Machine-learning estimates

compound & space group & case & method & remark & result \\
\hline
Al0.8125Ga0.1875As0.9375Sb0.0625/GaP on InSb(001) & - & - & ML-HSE06+SOC & this method failed a lab check & ΔE$_{c}$ (GaP relative to Al$_{0.8125}$Ga$_{0.1875}$As$_{0.9375}$Sb$_{0.0625}$) -0.50 eV \\
orthorhombic Ni$_{5}$Sm$_{2}$Rh & Cmcm, orthorhombic & (061)-oriented surface & ML-DFT-PBEsol & - & surface energy per unit area 1.79 J/m² \\
SrTiO$_{3}$/KSb$_{0.25}$Ta$_{0.75}$O$_{3}$ interface on NdScO$_{3}$(001) & - & - & an ML model of a dielectric-dependent hybrid+SOC & this method failed a lab check & ΔE$_{c}$ (KTa$_{0.75}$Sb$_{0.25}$O$_{3}$ relative to SrTiO$_{3}$) 0.10 eV \\
BaTaF7 & P21/m & neutral F vacancy, F-rich & ML-DFT-r2SCAN & - & E$_{f}$ 5.80 eV \\
GaN covered by a-TaO$_{1.82}$N$_{0.45}$ & - & - & ML-r2SCAN with hybrid band edges & a learned potential made the glass; this method failed a lab check & ΔE$_{c}$ (Ta$_{1}$O$_{1.82}$N$_{0.45}$ relative to GaN) 0.81 eV \\
body-centered cubic Ta (110)/tetragonal CdAs$_{2}$O$_{6}$ (100) stack & - & - & ML-r2SCAN+rVV10 with HSE06 band edges & this method failed a lab check & Schottky barrier to the conduction band -0.66 eV \\
rhombohedral ZnSnCr$_{2}$O$_{6}$ & R3, rhombohedral & - & ML-r2SCAN+U & - & shear modulus of elasticity 92 GPa \\
monoclinic PtGeO$_{4}$ & P2$_{1}$/c, monoclinic & (001)-oriented surface, from the bulk band edges & ML-DFT-r2SCAN & - & ionization potential (IP) 6.97 eV \\